Formula  Space group  Functional  Electron-phonon resistivity at 300 K [uOhm cm]
tetragonal Mn<sub>2</sub>Mg<sub>3</sub>N<sub>4</sub>  I4/mmm, #139  ML-DFT-PBEsol  61